These calculated values have been blurred a little, so none is exact.

What does approximate r2SCAN with HSE06 band edges give for the Schottky barrier to the conduction band of a film of Nb on CdZnTe2(001) (remark: this method failed a lab check: a barrier's change between two contacts on one III–V crystal; this method failed a lab check: a barrier's change between two nitrides or other such compounds on Si or Ge)? 1.07 eV.
The table lists the approximate r2SCAN+rVV10 with HSE06 band edges Schottky barrier to the conduction band for tetragonal TiH2(101)/cubic Rb2O(111) (remark: this method failed a lab check: a barrier's change between two metals on one substrate) as 1.7 eV.
Going by approximate r2SCAN with HSE06 band edges, the Schottky barrier to the conduction band for a film of Fe3Pt on GaN(10-10) (remark: this method failed its lab check) should be about 0.66 eV.
[approximate r2SCAN+rVV10 with HSE06 band edges] The Schottky barrier to the conduction band for the Sc(0001)/fluorite-type CaF2(111) interface is about 1.98 eV.
The approximate r2SCAN+rVV10 with HSE06 band edges prediction for the Schottky barrier to the conduction band of the Ir(001)/TiO2(100) (rutile type) interface is 0.77 eV.
